Nb5Mn (P4/mmm); ML-r2SCAN; predicted energy band gap 0.00 eV
GeCoNi₂(001) slab (#139); ML-r2SCAN; surface energy σ 2.08 J/m^2
Mg2B24C (P-4n2), interstitial H; ML-DD-RSH-CAM (remark: further charges may be stable); trap level Et − Ev (+/0) 2.45 eV
Cu₂InGaS₄ (#121); ML-r2SCAN; optical permittivity ε_opt 8.00